Estimated by a model fitted to DFT

In0.5Ga0.5As, with In and Ga in alternate (001) planes (the real alloy is mostly random), nearest-neighbor pair of substitutional Sc on the Ga sublattice and Cl at an As site
functional: estimated HSE06
energy gain upon Cl_As(+2) + Sc_Ga(0) → Cl_As–Sc_Ga(+2): 0.33 eV

monoclinic HfO2, tin substituting for hafnium next to interstitial nitrogen
functional: ML-HSE06
remark: shallow levels aren't counted
transition level above valence band (-1/-3): 3.67 eV

diamond cubic Si (Fd-3m), one Fe atom in an interstitial position adjacent to Ag substituting for Si
functional: ML-predicted HSE06
remark: shallow levels aren't counted
transition level below conduction band (0/-1): 0.43 eV

zinc-blende ZnTe, Hf_Zn substitutional defect with the Cu-on-Zn substitution as its nearest neighbour
functional: ML-HSE06
complex binding energy with E_F at the valence band's top: 0.34 eV

zinc-blende InP (F-43m), first-neighbour pair formed by Ga at a site normally held by P and interstitial K
functional: ML-predicted HSE06
binding energy (positive if they attract) (Ga_P(0) + K_i(+1) → Ga_P–K_i(+1)): 0.3 eV

4H-SiC, B_Si substitution next to a Mn_i interstitial
functional: ML-predicted HSE06
complex binding energy for total charge 0: 1.87 eV

2H-WSe2 (P63/mmc), nearest-neighbour pair of Ti on the W sublattice and substitutional Zr on the W site
functional: estimated HSE06
binding energy when E_F lies at mid-gap: -0.42 eV

bulk hexagonal BN, 1NN complex of the Be-on-B substitution with the Cr_i defect
functional: ML-HSE06
remark: shallow levels aren't counted
ε(0/-1) above the valence band maximum: 4.98 eV

cubic CdTe, single Ag atom replacing Cd immediately neighbouring Br on the Te sublattice
functional: surrogate HSE06
binding energy of the pair in charge state 0: 0.55 eV

HfZrO4 (Pc), nitrogen atom at an interstitial site beside tantalum substituting for zirconium, an ordered alloy
functional: ML-HSE06
remark: shallow levels aren't counted
distance of the +2/0 level below the conduction band: 3.24 eV

Al2O3 (R-3c), carbon migration by the vacancy mechanism, corundum, on Al's site, paired with a vacancy of Al, charge -2
functional: ML-estimated r2SCAN
rate-limiting migration barrier: 2.53 eV

zinc-blende GaSb, complex of As on the Sb site and Mo on the Ga site
functional: surrogate HSE06
binding energy associated with As_Sb(0) + Mo_Ga(-1) → As_Sb–Mo_Ga(-1): 0.21 eV

SiO2 (P3221), interstitial Cr, q = +1, α-quartz
functional: estimated r2SCAN
migration barrier: 0.34 eV

hexagonal La2O3, Te substituting for O and C on the O sublattice on neighbouring sites
functional: estimated HSE06
remark: shallow levels aren't counted
+6/+4 transition level relative to the CBM (downward): 2.71 eV

zinc-blende GaP, one Be atom in place of a host Ga atom with Ta on the Ga sublattice as its nearest neighbour
functional: ML-predicted HSE06
binding energy (positive if they attract) (Fermi level at the valence band's top): 0.66 eV

monoclinic ZrO2, nearest-neighbor pair of interstitial Cu and Ga substituting for Zr
functional: ML-estimated HSE06
neutral-state association energy: 4.77 eV

2H-MoS2 (P63/mmc), Al on Mo's site next to I on S's site
functional: ML-HSE06
binding energy at E_F = mid-gap: 1.31 eV

wurtzite GaN (P63mc), Cd on Ga's site next to interstitial N
functional: surrogate HSE06
remark: shallow levels aren't counted
position of the 0/-1 level above the VBM: 2.66 eV

sinoite (Si2N2O), substitutional Mo on the Si sublattice paired with a H_i interstitial
functional: ML-HSE06
remark: shallow levels aren't counted
position of the -1/-2 level above the VBM: 5.9 eV

c-In2O3, Ba_In substitutional defect paired with the B-on-In substitution at nearest-neighbour distance
functional: ML-estimated HSE06
remark: shallow levels aren't counted
+1/0 thermodynamic level below the CBM: 1.93 eV

Ge (Fd-3m), H on the Ge site paired with a Ge vacancy in charge state +1, diamond-cubic
functional: surrogate r2SCAN
migration barrier: 1.22 eV

wurtzite ZnO (P63mc), Cu_i defect next to the As-on-O substitution
functional: estimated HSE06
remark: shallow levels aren't counted
(+3/+2) level measured from the valence band maximum: 0.3 eV

rhombohedral LaAlO3 (R-3c), Sn on the Al sublattice with W substituting for La as its nearest neighbour
functional: estimated HSE06
remark: shallow levels aren't counted
transition level below conduction band (+1/0): 0.8 eV

β-Si3N4, substitutional Ta on the Si sublattice paired with a Mn interstitial
functional: ML-HSE06
neutral complex dissociation energy: 1.32 eV

cubic Sc2O3 (Ia-3), Ti on Sc's site next to Ti on Sc's site
functional: surrogate HSE06
remark: shallow levels aren't counted
ε(0/-1) measured down from the conduction band edge: 0.81 eV

zinc-blende GaAs, P_As-C_i pair
functional: ML-predicted HSE06
binding energy (attraction positive) for P_As(0) + C_i(+2) → P_As–C_i(+2): 0.59 eV

rutile GeO2, Zn substituting for Ge as a nearest neighbour of an extra F atom between lattice sites
functional: ML-estimated HSE06
remark: shallow levels aren't counted
0/-1 level relative to the VBM: 0.82 eV

SiGe, ordered as zinc blende (the real alloy is random), Zr replacing a Ge atom next to a F_i interstitial
functional: ML-predicted HSE06
binding energy (positive if they attract) (Zr_Ge(0) + F_i(-1) → Zr_Ge–F_i(-1)): 0.54 eV

wurtzite AlN, nearest-neighbour configuration of the H interstitial and Ga occupying one Al site
functional: estimated HSE06
remark: shallow levels aren't counted
E(+1/-1) − E_VBM: 3.28 eV

tetragonal rutile SnO2, vacant tin site beside scandium at a tin site
functional: ML-estimated HSE06
Fermi-level-dependent binding energy at the valence band's top: 2.1 eV

rock-salt MgO, Cl_O-V_O pair with charge +3
functional: ML-estimated HSE06
migration energy: 2.28 eV

crystalline InGaZnO4, with Ga and Zn ordered in rows, diffusing P interstitials with charge +3
functional: ML-HSE06
long-range migration barrier: 1.72 eV